Crystal	Space group	Theory	Predicted band gap [eV]
HgAs4S3	P2/m, No. 10	ML-DFT-HSE06	1.7
C8H10Br2N6O2Zn	P-1, No. 2	ML-DFT-HSE06	4.2
CsKSn2P2	P3m1, No. 156	ML-DFT-HSE06	1.1
CsNa2AuO2	Pnnm, No. 58	ML-DFT-HSE06	3.4
Mg2BAsN4	Pmn21, No. 31	ML-DD-r²SCANH with spin-orbit coupling	4.7
CeMn2SnO6	R3, No. 146	ML-DFT-HSE06	2.3
Zn5Al9Ge5BN20	I-4, No. 82	ML-DFT-HSE06	4.2
Be9Zn3As4I4Br8	P21/c	ML-DFT-HSE06	3.3
Cs2Rb2SnPbS6	C2/m, No. 12	ML-G0W0 with spin-orbit coupling	3.1
Sn11GeTe8Se4	P1	ML-HSEsol	0.4
KSr2Mo2O10H3	C2/m, No. 12	ML-DFT-HSE06	5.7
MgI2	P3m1, No. 156	ML-DFT-HSE06	4.2